{"formula": "triclinic ZrZn3Cd3As6S17", "sg": "#2", "xc": "ML-r²SCAN+rVV10", "effective mass of electrons [m0]": 1.60}
{"formula": "a-(MgO)0.658(Al2O3)0.29(TiO2)0.052", "xc": "ML-r²SCAN", "remark": "a learned potential made the glass", "predicted bandgap with tail states [eV]": 3.55}